Estimates for ideal, clean interfaces

- P63/mmc BaAgSb(10-10) on P213 OsSi(110): surrogate r2SCAN+rVV10 ideal work of separation (W_sep) 1.5 J/m²